Estimates for ideal, clean interfaces

According to ML-estimated r2SCAN+rVV10, Nb2AlC(0001)/Fe3Al2Si4(001) has a work of separation per unit area of 4.57 J m-2.
According to ML-estimated r2SCAN+rVV10, Ge(111)/triclinic HfZrO4(101) [baddeleyite (-101)] has a work of separation per unit area of 1.32 J m-2.
At the ML-estimated r2SCAN+rVV10 level, InTe(100)/LaPb3(100) shows a work of separation per unit area of 1.17 J m-2.
At the ML-estimated r2SCAN+rVV10 level, Cu2HgSiSe4(010)/Ga2Te5(100) shows a work of separation per unit area of 0.3 J m-2.
At the ML-estimated r2SCAN+rVV10 level, Bi2Ir2O7(111)/hexagonal MoTe2(0001) (remark: this method failed a lab check: work of separation) shows a work of separation per unit area of 0.66 J m-2.
According to ML-estimated r2SCAN+rVV10, As2S3(010)/AlInAs2(112) [zincblende (110)] has a work of separation per unit area of 0.39 J m-2.
At the ML-estimated r2SCAN+rVV10 level, Fe2B(101)/ZrTe(11-20) shows a work of separation per unit area of 2.41 J m-2.
At the ML-estimated r2SCAN+rVV10 level, Ni2Si(001)/Bi2Ir2O7(110) shows a work of separation per unit area of 3.3 J m-2.
At the ML-estimated r2SCAN+rVV10 level, V-terminated V3Si(111) (A15 structure) covered by AgMg(110) (remark: this method has passed no lab check, and failed one on pairs that react) shows an interface separation energy of 2.52 J m-2.
According to ML-estimated r2SCAN+rVV10, Cmcm Pd3Te2(021) on P63/mmc Ti3Al(0001) has a work of separation per unit area of 3.45 J m-2.
According to ML-estimated r2SCAN+rVV10, Ta-terminated TaN(10−12) (tungsten carbide structure) covered by Al(001) (remark: this method has passed no lab check, and failed one on pairs that react) has an interface separation energy of 3.35 J m-2.
At the ML-estimated r2SCAN+rVV10 level, TaP(101)/PdGa(111) shows a work of separation per unit area of 3.08 J m-2.
According to ML-estimated r2SCAN+rVV10, Ti2AlN(10-10)/ZrTe(11-20) has a work of separation per unit area of 1.3 J m-2.
According to ML-estimated r2SCAN+rVV10, hexagonal Co(10-10)/CuSe2(001) has a work of separation per unit area of 2.62 J m-2.
According to ML-estimated r2SCAN+rVV10, InGaP2(100) [zincblende (110)]/CaCN2(11-20) has a work of separation per unit area of 0.9 J m-2.
According to ML-estimated r2SCAN+rVV10, Na(110)/MgAg(110) has a work of separation per unit area of 1.03 J m-2.
At the ML-estimated r2SCAN+rVV10 level, I4/mmm ZrH2(101) on P6/mmm LaCu2(0001) shows a work of separation per unit area of 2.23 J m-2.
At the ML-estimated r2SCAN+rVV10 level, Pm-3m SrHg(111) on R-3m Bi2Se3(0001) (remark: this method failed a lab check: work of separation) shows a work of separation per unit area of 1.36 J m-2.
At the ML-estimated r2SCAN+rVV10 level, Ni3Si(110)/LiGa(111) shows a work of separation per unit area of 2.75 J m-2.
According to ML-estimated r2SCAN+rVV10, Fm-3m Rh(100) on Fd-3m Si(111) (remark: this method failed a lab check: work of separation) has a work of separation per unit area of 4.78 J m-2.
At the ML-estimated r2SCAN+rVV10 level, Co2AlSi2(11-20)/Sc5Si3(10-10) shows a work of separation per unit area of 3.41 J m-2.
At the ML-estimated r2SCAN+rVV10 level, NdCd(110)/TlInS2(10-12) (remark: this method failed a lab check: work of separation) shows a work of separation per unit area of 1.79 J m-2.
According to ML-estimated r2SCAN+rVV10, AlN(10−10) (wurtzite structure) covered by CuAu(101) (remark: this method failed its lab check) has an interface separation energy of 1.93 J m-2.
According to ML-estimated r2SCAN+rVV10, ZrSi2(021)/PtCoO2(01-12) has a work of separation per unit area of 2.49 J m-2.
At the ML-estimated r2SCAN+rVV10 level, ZrRu(110)/LaMg(110) shows a work of separation per unit area of 2.63 J m-2.
According to ML-estimated r2SCAN+rVV10, Cmce Ga(001) on Pnma IrGe(001) has a work of separation per unit area of 2.19 J m-2.
According to ML-estimated r2SCAN+rVV10, Bi2MgO6(100)/BaS(100) has a work of separation per unit area of 1.34 J m-2.
According to ML-estimated r2SCAN+rVV10, C2/m Pt3Si(11-1) on Fm-3m Al(111) has a work of separation per unit area of 3.74 J m-2.
According to ML-estimated r2SCAN+rVV10, TiB(210) (FeB structure) covered by Cd(0001) (remark: this method has passed no lab check, and failed one on pairs that react) has an interface separation energy of 2 J m-2.
According to ML-estimated r2SCAN+rVV10, CoAl(100)/NbAs(103) has a work of separation per unit area of 4.18 J m-2.
At the ML-estimated r2SCAN+rVV10 level, Pm-3n V3Sn(100) on P4/mbm RbAlF4(001) (remark: this method failed a lab check: work of separation) shows a work of separation per unit area of 0.18 J m-2.
According to ML-estimated r2SCAN+rVV10, YNi2(111)/AuSn4(001) has a work of separation per unit area of 2.93 J m-2.